# Surrogate-model predictions for materials that may not exist (not simulated directly)

[ML-DFT (r2SCAN)] Ti8I2O15 [No. 162]: formation energy = -3.0 eV per atom
[ML-r2SCAN with hybrid band edges] Al2Ti2O7/4H-SiC (remark: a learned potential made the glass; this method failed a lab check): conduction-edge offset (Al2Ti2O7 minus 4H-SiC) = 0.0 eV
[ML-DFT (r2SCAN)] Li2Ti2VN5 [No. 15], temperature: 300: isotropic average of the lattice thermal conductivity tensor at 300 K without isotopic disorder (phonon Boltzmann equation, r2SCAN meta-GGA) = 5 W/m·K
[ML-r2SCAN+rVV10] NaBr(110) on MgTiO3(10-14), lattice match 2 (remark: this method failed a lab check): work of separation = 0.5 J/m2
[ML-hybrid DFT (HSE06)] La2GdGeO5V [No. 36]: predicted electronic band gap = 1.4 eV
[ML-r2SCAN+rVV10] Cu2ZnSiS4(010) on NbSe2(0001) (remark: this method failed a lab check): work of separation = 0.4 J/m2
[ML-DFT (r2SCAN)] ReSi/InAlAs2(001): specific interfacial energy = 1.6 J/m2
[an ML model of a dielectric-dependent hybrid + SOC] junction between AgTaO3 and Ba0.5Ca0.5TiO3 (substrate: SrTiO3(001)) (remark: this method failed a lab check): conduction band offset (Ba0.5Ca0.5TiO3 relative to AgTaO3) = -0.2 eV
[ML-DFT (r2SCAN)] Au5Zn2Al [No. 55]: formation energy = -0.2 eV per atom
[ML-hybrid DFT (HSE06)] Ta3WTe8 [No. 160]: predicted electronic band gap = 0.0 eV
[ML-DFT (r2SCAN)] Dy3BiO3 [No. 12], (112) slab: E_surf = 0.8 J/m2
[ML-r2SCAN and r2SCAN+rVV10] K6Li3BeAl3P8 [P-1]: ion-clamped dielectric constant = 5.5
[ML-r2SCAN+rVV10] BaAl2SiS6 [P1], (001) surface: E_surf = 0.6 J/m2
[ML-hybrid DFT (HSE06)] K7RbSe2O10 [No. 4]: predicted electronic band gap = 3.6 eV
[ML-DFT (r2SCAN)] KNaSe2O6 [No. 123], (110) slab: E_surf = 0.2 J/m2
[an ML model of a dielectric-dependent hybrid + SOC] junction between K0.5Na0.5Ta0.75Nb0.25O3 and AgTaO3 (substrate: YInO3(001)) (remark: this method failed a lab check): valence band offset (K0.5Na0.5Ta0.75Nb0.25O3 relative to AgTaO3) = -0.6 eV
[ML-r2SCAN+U] LiCo(PO4)F [P-1]: shear modulus = 51 GPa
[ML-r2SCAN+rVV10] amorphous Ta13Si59N18H10 (2.523 g/cm3) (remark: a learned potential made the glass): E = 143 GPa
[ML-r2SCAN+rVV10] amorphous 69Nb2O5·31In2O3 (remark: a learned potential made the glass): volumetric mass density = 5.0 g/cm³
[an ML model of an optimally tuned hybrid with spin-orbit coupling] Ba7HfN6 [No. 60]: predicted electronic band gap = 2.0 eV
[ML-r2SCAN+rVV10] amorphous Ti60B29Ta11 oxide (remark: a learned potential made the glass): E = 95 GPa
[ML-r2SCAN+rVV10 with HSE06 band edges] Cd(0001) on Bi2O3(010) (bismite structure): n-type Schottky barrier = 1.0 eV
[ML-hybrid DFT (HSE06)] Ca2LaS3 [No. 62]: predicted electronic band gap = 0.0 eV
[ML-r2SCAN+rVV10 with HSE06 band edges] P-4m2 AlGaAs2(100) [zincblende (110)] on I4/mmm Ba2ZrO4(001): valence band offset (AlGaAs2 relative to Ba2ZrO4) = 2.3 eV
[ML-r2SCAN+U] ZrCu3Co4O12 [Im-3], neutral Zr vacancy, Zr-rich: formation energy = 12.8 eV
[ML-r2SCAN+rVV10] ordered ZnAs0.25P0.75 [No. 148], (0001) slab: ionization potential = 4.7 eV
[ML-hybrid DFT (HSE06)] Li2TlCa4InO8 [No. 3]: predicted electronic band gap = 3.2 eV
[ML-hybrid DFT (HSE06)] MnPt6Zn5 [No. 160]: predicted electronic band gap = 0.0 eV
[ML-HSE06 + SOC] junction between In0.4375Ga0.5625As and In0.75Ga0.25As0.8125P0.1875 (substrate: InP(001)) (remark: this method failed a lab check): conduction band offset (In0.75Ga0.25As0.8125P0.1875 relative to In0.4375Ga0.5625As) = 0.0 eV
[ML-DFT (r2SCAN)] NaCa2SbO6 [No. 4]: formation energy = -2.2 eV per atom
[ML-hybrid DFT (HSE06)] Cd2SnGeP4 [I-4], Li on Cd's site (remark: further charges may be stable): ε(0/−) − Ev = 0.0 eV
[ML-r2SCAN+rVV10] NaLi2Br3 [No. 71]: CBM effective mass = 0.4 m₀